Machine-learning estimates for known or invented materials.

Calculations on Nb2AgZn3 in P63/mmc with ML-r2SCAN yield an unscreened intraband plasma energy of 3.22 eV.

With ML-r2SCAN, we obtain for Hf2ScZnGa3GeRh2 in R3m, no. 160 an unscreened intraband plasma energy of 3.42 eV.

With ML-r2SCAN, we obtain for MgZr6Mo6Rh5W26 in P4/nmm, no. 129 an unscreened intraband plasma energy of 3.75 eV.

Calculations on Pd5Hg3 in Cmmm with ML-r2SCAN yield an unscreened intraband plasma energy of 5.09 eV.

With ML-r2SCAN, we obtain for Cu2Ni5 in C2/c an unscreened intraband plasma energy of 5.23 eV.

Calculations on Sr3Ga2 in R-3, no. 148 with ML-r2SCAN yield an unscreened intraband plasma energy of 1.78 eV.

Calculations on Pd2Mn3 in C2/m, no. 12 with ML-r2SCAN yield an unscreened intraband plasma energy of 3.14 eV.

With ML-r2SCAN, we obtain for RhGaPb2 in P-3m1 an unscreened intraband plasma energy of 5.45 eV.

Calculations on MgGeCu4 in F-43m, no. 216 with ML-r2SCAN yield an unscreened intraband plasma energy of 4.62 eV.

Calculations on Ca2Zn3InGa4 in P6mm, no. 183 with ML-r2SCAN yield an unscreened intraband plasma energy of 5.09 eV.

With ML-r2SCAN, we obtain for dipalladium silicide in C2/m, no. 12 an unscreened intraband plasma energy of 5.07 eV.

Calculations on Ti2Co4GaAl in P4/mmm, no. 123 with ML-r2SCAN yield an unscreened intraband plasma energy of 3.58 eV.

With ML-r2SCAN, we obtain for CuAu11 in Cmcm, no. 63 an unscreened intraband plasma energy of 8.09 eV.

With ML-r2SCAN, we obtain for CuSbPt2Au2O6 in P21/m, no. 11 an unscreened intraband plasma energy of 1.85 eV.

Calculations on CuGe2PdRh8 in C2/c, no. 15 with ML-r2SCAN yield an unscreened intraband plasma energy of 3.12 eV.

With ML-r2SCAN, we obtain for Ti4Ga5 in I4/mmm, no. 139 an unscreened intraband plasma energy of 3.19 eV.